Formula	Symmetry	System	Theory	Adsorption energy of C by RPBE [eV]
MgPtZn	Pnma	(100) surface	ML-RPBE	3.78